Neural-network predictions (not calculations):

According to ML-DFT-r2SCAN, As and Rh on each other's sites in RhAs2 (P21/c) (charge: 0) has a defect formation energy E_form of a closely spaced antisite pair of 4.46 eV.
According to ML-r²SCAN+rVV10, paired As-on-Cu and Cu-on-As antisites in CdCuSi3As5 (P21) (charge: 0) has a defect formation energy E_form of a closely spaced antisite pair of 2.00 eV.
At the ML-DFT-r2SCAN level, paired Th-on-Sc and Sc-on-Th antisites in ThScYCsTe2 (P4mm) (charge: 0) shows a defect formation energy E_form of a closely spaced antisite pair of 0.44 eV.
At the ML-DFT-r2SCAN level, paired Cd-on-O and O-on-Cd antisites in CdZn4Si2SeO11 (R-3m) (charge: 0) shows a defect formation energy E_form of a closely spaced antisite pair of 5.94 eV.
According to ML-r²SCAN+rVV10, paired C-on-O and O-on-C antisites in C27H27NO4 (P1) (charge: 0) has a defect formation energy E_form of a closely spaced antisite pair of 1.94 eV.
At the ML-DFT-r2SCAN level, paired Au-on-Be and Be-on-Au antisites in Be3Au4 (P4/mmm) (charge: 0) shows a defect formation energy E_form of a closely spaced antisite pair of 0.65 eV.
At the ML-r²SCAN+rVV10 level, Ca and Bi on each other's sites in Ca2BiFeSe5 (Pnma) (charge: 0) shows a defect formation energy E_form of a closely spaced antisite pair of 0.62 eV.
At the ML-DFT-r2SCAN level, paired F-on-N and N-on-F antisites in Sr2NF (R-3m) (charge: 0) shows a defect formation energy E_form of a closely spaced antisite pair of 1.13 eV.
At the ML-DFT-r2SCAN level, paired Ba-on-Au and Au-on-Ba antisites in Au2BaP4 (Fddd) (charge: 0) shows a defect formation energy E_form of a closely spaced antisite pair of 3.20 eV.
At the ML-r²SCAN+rVV10 level, paired V-on-Mn and Mn-on-V antisites in V2MnTe6 (C2/m) (charge: 0) shows a defect formation energy E_form of a closely spaced antisite pair of 0.34 eV.
At the ML-DFT-r2SCAN level, paired Ir-on-Ga and Ga-on-Ir antisites in Ga4Ir (P3121) (charge: 0) shows a defect formation energy E_form of a closely spaced antisite pair of 1.98 eV.
According to ML-r²SCAN+U, paired Fe-on-Se and Se-on-Fe antisites in Fe2O5Se (P21/c) (charge: 0) has a defect formation energy E_form of a closely spaced antisite pair of 2.50 eV.
At the ML-DFT-r2SCAN level, paired P-on-Ge and Ge-on-P antisites in GeP (I4mm) (charge: 0) shows a defect formation energy E_form of a closely spaced antisite pair of 0.59 eV.
According to ML-DFT-r2SCAN, paired Cr-on-N and N-on-Cr antisites in CrTi11Sb5N (P21/m) (charge: 0) has a defect formation energy E_form of a closely spaced antisite pair of 2.24 eV.
According to ML-DFT-r2SCAN, paired Sc-on-Y and Y-on-Sc antisites in Ru5ScY4 (P4/mmm) (charge: 0) has a defect formation energy E_form of a closely spaced antisite pair of -0.05 eV.
At the ML-DFT-r2SCAN level, Ti and Li on each other's sites in LiCrTi2N4 (Imma) (charge: 0) shows a defect formation energy E_form of a closely spaced antisite pair of 0.46 eV.
According to ML-DFT-r2SCAN, paired Ra-on-Ge and Ge-on-Ra antisites in Ra5Ge2O9 (P321) (charge: 0) has a defect formation energy E_form of a closely spaced antisite pair of 4.80 eV.
According to ML-DFT-r2SCAN, B and Si on each other's sites in Ba7Si12B12 (R-3m) (charge: 0) has a defect formation energy E_form of a closely spaced antisite pair of 1.40 eV.
According to ML-DFT-r2SCAN, paired C-on-Ti and Ti-on-C antisites in CoTi3Ge2C (Fd-3m) (charge: 0) has a defect formation energy E_form of a closely spaced antisite pair of 8.51 eV.
At the ML-DFT-r2SCAN level, Sn and Pd on each other's sites in MgPd2Sn (Fm-3m) (charge: 0) shows a defect formation energy E_form of a closely spaced antisite pair of 1.74 eV.
At the ML-DFT-r2SCAN level, Sm and Nb on each other's sites in SmNbO4 (P2/c) (charge: 0) shows a defect formation energy E_form of a closely spaced antisite pair of 2.87 eV.
At the ML-DFT-r2SCAN level, paired P-on-Ta and Ta-on-P antisites in Ta2P (Pnma) (charge: 0) shows a defect formation energy E_form of a closely spaced antisite pair of 4.39 eV.
At the ML-DFT-r2SCAN level, La and Ta on each other's sites in Ba2LaTaO6 (Fm-3m) (charge: 0) shows a defect formation energy E_form of a closely spaced antisite pair of 2.77 eV.
At the ML-DFT-r2SCAN level, paired Te-on-Ta and Ta-on-Te antisites in Ta2Te3O8 (Pbam) (charge: 0) shows a defect formation energy E_form of a closely spaced antisite pair of 2.89 eV.
According to ML-DFT-r2SCAN, paired Zn-on-In and In-on-Zn antisites in In6Zn11O3 (I4/mcm) (charge: 0) has a defect formation energy E_form of a closely spaced antisite pair of 0.14 eV.
According to ML-r²SCAN+rVV10, paired Sr-on-In and In-on-Sr antisites in In2Sr3As4 (C2/c) (charge: 0) has a defect formation energy E_form of a closely spaced antisite pair of 2.37 eV.
According to ML-DFT-r2SCAN, paired Mg-on-Li and Li-on-Mg antisites in IrMgLiO4 (Imma) (charge: 0) has a defect formation energy E_form of a closely spaced antisite pair of 0.41 eV.
At the ML-DFT-r2SCAN level, paired Be-on-B and B-on-Be antisites in Be12GeB6 (P1) (charge: 0) shows a defect formation energy E_form of a closely spaced antisite pair of 0.16 eV.
At the ML-DFT-r2SCAN level, Hg and Mg on each other's sites in Mg3HgTe4 (I-42m) (charge: 0) shows a defect formation energy E_form of a closely spaced antisite pair of 0.04 eV.
At the ML-DFT-r2SCAN level, Sn and Y on each other's sites in Y6GaSn2Pd (C2/m) (charge: 0) shows a defect formation energy E_form of a closely spaced antisite pair of 2.56 eV.
According to ML-DFT-r2SCAN, Ni and Te on each other's sites in NiTiTeO6 (P42nm) (charge: 0) has a defect formation energy E_form of a closely spaced antisite pair of 2.81 eV.
At the ML-DFT-r2SCAN level, Zn and Ca on each other's sites in CaZn11 (I41/amd) (charge: 0) shows a defect formation energy E_form of a closely spaced antisite pair of 2.48 eV.